According to ML-r2SCAN+rVV10, KMgAlAs₂ (I4̄m2, No. 119) (temperature: 300) has a direction-averaged phonon thermal conductivity of the isotopically pure crystal at 300 K from the Boltzmann transport equation with r2SCAN of 3.4 W/mK.
At the ML-r2SCAN level, LaSbS₃ (P2₁/m, No. 11) shows a direction-averaged phonon thermal conductivity of the isotopically pure crystal at 300 K from the Boltzmann transport equation with r2SCAN of 1.55 W/mK.
At the ML-r2SCAN+rVV10 level, Ba₃MgTlZn₃Br₁₅ (P4/mmm, No. 123) shows a direction-averaged phonon thermal conductivity of the isotopically pure crystal at 300 K from the Boltzmann transport equation with r2SCAN of 0.33 W/mK.
According to ML-r2SCAN+rVV10, Li₂HgGeTe₂S₂ (C2, No. 5) has a direction-averaged phonon thermal conductivity of the isotopically pure crystal at 300 K from the Boltzmann transport equation with r2SCAN of 1.30 W/mK.
At the ML-r2SCAN+rVV10 level, K₆Li₆MnGeTe₅ (Amm2, No. 38) (temp. 300 K) shows an isotopically pure lattice thermal conductivity of 1.18 W/mK.
At the ML-r2SCAN+rVV10 level, CdBeTe2 (I-42d) shows a direction-averaged phonon thermal conductivity of the isotopically pure crystal at 300 K from the Boltzmann transport equation with r2SCAN of 6.8 W/mK.
At the ML-r2SCAN+rVV10 level, RaVS₃ (Cmc2₁, No. 36) shows a direction-averaged phonon thermal conductivity of the isotopically pure crystal at 300 K from the Boltzmann transport equation with r2SCAN of 1.62 W/mK.
According to ML-r2SCAN, Sb₂Te₃ (Pmma, No. 51) (temp. 300 K) has an isotopically pure lattice thermal conductivity of 0.97 W/mK.
According to ML-r2SCAN, KBa₂Sr₂LaZn₃O₉ (C2/c, No. 15) (temp. 300 K) has an isotopically pure lattice thermal conductivity of 1.65 W/mK.
According to ML-r2SCAN, K2Zn2ZrS5 (C2/m) (temperature: 300) has a direction-averaged phonon thermal conductivity of the isotopically pure crystal at 300 K from the Boltzmann transport equation with r2SCAN of 1.50 W/mK.
At the ML-r2SCAN+U level, CaMg₃₀CrO₃₂ (P4/mmm, No. 123) (temp. 300 K) shows an isotopically pure lattice thermal conductivity of 21.8 W/mK.
According to ML-r2SCAN+rVV10, RaAg₂SnS₄ (Ama2, No. 40) (temp. 300 K) has an isotopically pure lattice thermal conductivity of 0.55 W/mK.
According to ML-r2SCAN+U, ZnMnCr₂F₈ (C2/m, No. 12) (temp. 300 K) has an isotopically pure lattice thermal conductivity of 4.0 W/mK.
At the ML-r2SCAN+rVV10 level, MgIn₂Te₄ (P4̄2m, No. 111) shows a direction-averaged phonon thermal conductivity of the isotopically pure crystal at 300 K from the Boltzmann transport equation with r2SCAN of 3.8 W/mK.
At the ML-r2SCAN level, Mg₅Te₃S₂ (C2/m, No. 12) shows a direction-averaged phonon thermal conductivity of the isotopically pure crystal at 300 K from the Boltzmann transport equation with r2SCAN of 2.00 W/mK.
At the ML-r2SCAN+U+rVV10 level, CrF₄ (P2₁/c, No. 14) (temp. 300 K) shows an isotopically pure lattice thermal conductivity of 2.79 W/mK.
At the ML-r2SCAN level, Mg₃H₄O (R3̄m, No. 166) shows a direction-averaged phonon thermal conductivity of the isotopically pure crystal at 300 K from the Boltzmann transport equation with r2SCAN of 19.6 W/mK.
According to ML-r2SCAN+rVV10, CdBr2 (I41/acd) (at 300 K) has an isotopically pure lattice thermal conductivity of 0.70 W/mK.
At the ML-r2SCAN level, Mg₂AlSbO₆ (R3, No. 146) (temperature: 300) shows a direction-averaged phonon thermal conductivity of the isotopically pure crystal at 300 K from the Boltzmann transport equation with r2SCAN of 15.5 W/mK.
At the ML-r2SCAN level, Mg₂ScTa₂Bi₃O₁₃ (R3, No. 146) shows a direction-averaged phonon thermal conductivity of the isotopically pure crystal at 300 K from the Boltzmann transport equation with r2SCAN of 2.06 W/mK.
At the ML-r2SCAN level, Mg₂SiO₄ (Pmma, No. 51) shows a direction-averaged phonon thermal conductivity of the isotopically pure crystal at 300 K from the Boltzmann transport equation with r2SCAN of 14.5 W/mK.
According to ML-r2SCAN, CsHgAlTe3 (C2/c) (temperature: 300) has a direction-averaged phonon thermal conductivity of the isotopically pure crystal at 300 K from the Boltzmann transport equation with r2SCAN of 0.310 W/mK.
At the ML-r2SCAN+U level, Sn₃(BO₃)₂ (Pnnm, No. 58) (temp. 300 K) shows an isotopically pure lattice thermal conductivity of 1.57 W/mK.
According to ML-r2SCAN, Ca₃CrS₁₀O₁₂ (Pc, No. 7) (temp. 300 K) has an isotopically pure lattice thermal conductivity of 0.65 W/mK.
According to ML-r2SCAN+U, SrMn(SeO₄)₂ (P1̄, No. 2) (temp. 300 K) has an isotopically pure lattice thermal conductivity of 1.28 W/mK.
According to ML-r2SCAN, Zn₂P₂Se₆ (R3̄, No. 148) (temp. 300 K) has an isotopically pure lattice thermal conductivity of 0.98 W/mK.
At the ML-r2SCAN+rVV10 level, K2Te (Pnma) (at 300 K) shows an isotopically pure lattice thermal conductivity of 0.65 W/mK.
At the ML-r2SCAN level, PdGe₃S₈ (Cmmm, No. 65) (temperature: 300) shows a direction-averaged phonon thermal conductivity of the isotopically pure crystal at 300 K from the Boltzmann transport equation with r2SCAN of 16.4 W/mK.
At the ML-r2SCAN+rVV10 level, HfSi₂Sn₂SeS₉ (P2₁, No. 4) shows a direction-averaged phonon thermal conductivity of the isotopically pure crystal at 300 K from the Boltzmann transport equation with r2SCAN of 1.08 W/mK.
According to ML-r2SCAN+rVV10, ZnCdSe2 (P63/mcm) has a direction-averaged phonon thermal conductivity of the isotopically pure crystal at 300 K from the Boltzmann transport equation with r2SCAN of 2.74 W/mK.
At the ML-r2SCAN+rVV10 level, CaCu₂Se₂ (P2/m, No. 10) shows a direction-averaged phonon thermal conductivity of the isotopically pure crystal at 300 K from the Boltzmann transport equation with r2SCAN of 1.13 W/mK.
At the ML-r2SCAN+U level, CuCoPdO₄ (Imma, No. 74) (temp. 300 K) shows an isotopically pure lattice thermal conductivity of 18.8 W/mK.